# Approximate values from a learned model for real and hypothetical materials (not first-principles results)

crystal & space group & method & remark & result \\
\hline
a-SrO0.73N0.18 in contact with 4H-SiC & - & ML-r2SCAN with hybrid band edges & a learned potential made the glass; this method failed a lab check & electron barrier height -1.03 eV \\
amorphous Si80P11Na9 oxide & - & ML-r2SCAN with HSE06's shift & a learned potential made the glass; this method failed a lab check & estimated Tauc optical gap 7.44 eV \\
Si0.9375Sn0.0625/Si0.25Ge0.75 on Ge0.90625Sn0.09375(001) & - & ML-HSE06 + spin-orbit coupling & this method failed a lab check & conduction-band offset (second layer minus the first layer) 0.51 eV \\
cubic Rb6SrBr8 & Fm-3m, #225 & ML-DFT (r2SCAN) & - & G 6.5 GPa \\